ML-DFT-PBEsol predicts that ScGe3 (scandium germanide) (Cmcm, No. 63) has a Young's modulus E of 147 GPa.